Note: every value here is a machine-learned estimate of the named method's result; none was calculated or measured. Some random noise has been added.

Result for Si containing an interstitial B atom attached to the Mg3V complex, ML-predicted HSE06 level, attachment energy (one extra neutral interstitial joining a neutral cluster, positive if bound): 2.39 eV.
The entry for a single Ag atom replacing Si in the first coordination shell of one F atom in an interstitial position in SiGe (remark: all defects neutral) records the ML-predicted HSE06 binding energy as about 0.7 eV.
ML-predicted HSE06 predicts the trap binding energy (last interstitial only, all species neutral, positive if trapped) for interstitial O attached to a cluster of one Be substituted next to a vacancy in Si (Fd-3m) to be 2.9 eV.
The ML-predicted HSE06 value of the neutral-pair binding energy (positive when the pair is more stable than its separate neutral parts) for the first-neighbour pair formed by a single Sr atom replacing Si and a single Sr atom replacing Si in Si is 2.4 eV.
The ML-predicted HSE06 number for the cluster binding energy (isolated neutral vacancy and dopants minus the neutral cluster) of the dopant-decorated vacancy SBiV in germanium is 3.71 eV.
In the case of the nearest-neighbour pair of Mg on a host lattice site and a substitutional P atom in Si (remark: all defects neutral), the pair binding energy from ML-predicted HSE06 is 2.3 eV.
